These calculated values have been blurred a little, so none is exact

At the approximate HSE06 level, the nearest-neighbour configuration of a vacant O site and a vacancy left by a missing O atom in hexagonal La2O3 shows a 0/-1 level, VBM-referenced of 5.24 eV.

According to approximate HSE06, a strontium atom occupying a hafnium site in HfZrO4 (space group Pc) (an ordered alloy) (remark: the host may rearrange around Sr_Hf(+1)) has a position of the +1/0 level above the VBM of 1.05 eV.

At the approximate HSE06 level, La on Hf's site next to Ta on Hf's site in HfO2 (space group Pca21) (remark: some electrons of La_Hf–Ta_Hf(-5) may be the host's own; La_Hf–Ta_Hf(-5) may not be converged; some electrons of La_Hf–Ta_Hf(-6) may be the host's own; La_Hf–Ta_Hf(-6) may not be converged) shows a ε(-5/-6) − E_V of 5.4 eV.

According to approximate HSE06, the nearest-neighbour configuration of the Nb-on-Zr substitution and a single Ge atom replacing Zr in m-ZrO2 has a transition level above valence band (-2/-3) of 4.7 eV.

At the approximate HSE06 level, the nearest-neighbour pair of one B atom in place of a host Si atom and B at a site normally held by C in 3C-SiC shows a +1/0 level, VBM-referenced of -0.08 eV.

At the approximate HSE06 level, an oxygen vacancy in c-In2O3 shows a transition level above valence band (+2/+1) of 2.6 eV.

According to approximate HSE06, a single S vacancy and an empty S lattice site on neighbouring sites in 2H-MoS2 (space group P63/mmc) has a 0/-1 level, VBM-referenced of 0.69 eV.

At the approximate HSE06 level, Mg at a Ti site beside an Al_Ti substitution in anatase TiO2 (remark: the host may rearrange around Al_Ti–Mg_Ti(+1); a lower state of Al_Ti–Mg_Ti(+1) may be missing; the host may rearrange around Al_Ti–Mg_Ti(0)) shows a ε(+1/0) referenced to the valence band edge of 1.08 eV.

According to approximate HSE06, the O vacancy paired with interstitial H in cubic Y2O3 (space group Ia-3) (remark: the atom fills the vacancy) has a +1/-1 level relative to the VBM of 5.33 eV.

According to approximate HSE06, interstitial F in InGaZnO4 (space group P2/m) (an ordered alloy) (remark: F_i(+1) can rearrange into a lower defect; F_i can rearrange into a lower defect) has a ε(+1/0) referenced to the valence band edge of 0.44 eV.

According to approximate HSE06, Li on the Zn sublattice paired with N occupying one Se site at nearest-neighbour distance in zinc-blende ZnSe has a location of ε(-1/-2) above the valence band edge of 0.55 eV.

At the approximate HSE06 level, a vacancy on the Al sublattice in the first coordination shell of a single Te atom replacing As in zinc-blende AlAs shows a location of ε(0/-1) above the valence band edge of 0.84 eV.